Surrogate-model predictions

Within ML-HSE06 hybrid DFT, Be on Al's site next to Fe on Al's site in wurtzite AlN (P63mc) is found to have a pair binding energy ((Be$_\text{Al}$-Fe$_\text{Al}$)$^{0}$ formed from Be$_\text{Al}^{0}$ + Fe$_\text{Al}^{0}$, positive = bound) of 0.29 eV.
Within surrogate HSE06 hybrid DFT, Zn on Hf's site next to interstitial Co in HfZrO4 (Pc) (an ordered alloy) is found to have a pair binding energy (n-type limit, E$_{F}$ = E$_{c}$, positive = bound) of 0.46 eV.
A nearest-neighbor Ba$_\text{Zr}$–Hf$_\text{Zr}$ pair in monoclinic ZrO$_{2}$ (P2$_{1}$/c) was studied in estimated HSE06 hybrid DFT, where its pair binding energy (neutral defects, positive = bound) equals 0.04 eV.
A nearest-neighbor Li$_\text{Hf}$–S$_\text{O}$ pair in m-HfO$_{2}$ was studied in ML-HSE06 hybrid DFT, where its pair binding energy (E$_{F}$ = E$_{v}$ + E$_{g}$/2, positive = bound) equals 1.52 eV.
Within ML-predicted HSE06 hybrid DFT, a nearest-neighbor Be$_\text{Al}$–Y$_\text{Al}$ pair in α-Al$_{2}$O$_{3}$ (R$\bar{3}$c) is found to have a pair binding energy (neutral defects, positive = bound) of 0.51 eV.
A nearest-neighbor Si$_\text{O}$–C$_\text{i}$ pair in anatase TiO$_{2}$ (I4$_{1}$/amd) was studied in ML-HSE06 hybrid DFT, where its pair binding energy (n-type limit, E$_{F}$ = E$_{c}$, positive = bound) equals 1.24 eV.
A nearest-neighbor Hf$_\text{Ga}$–Cl$_\text{i}$ pair in monoclinic Ga$_{2}$O$_{3}$ was studied in estimated HSE06 hybrid DFT, where its pair binding energy (Fermi level at the host's own trapped hole's level, positive = bound) equals -0.22 eV.
Within ML-predicted HSE06 hybrid DFT, a nearest-neighbor S$_\text{Si}$–Ni$_\text{i}$ pair in diamond cubic Si (Fd$\bar{3}$m) is found to have a pair binding energy (p-type limit, E$_{F}$ = E$_{v}$, positive = bound) of 0.05 eV.